Nominal ML-estimated lattice thermal conductivity of Sn$_6$Al$_2$Sr$_5$: 1.41 W/(m K)